A fitted model's guesses for materials that may not exist (not calculations):

ML-r2SCAN+rVV10 gives amorphous Si58Ca22Zr20 oxide (remark: a learned potential made the glass) a ρ of 3.10 g/cm3. ML-r2SCAN+rVV10 predicts that a-Si15.7Ba15.7Al4.7Zr3.1O60.6 (remark: a learned potential made the glass) has a ρ of 4.14 g/cm3.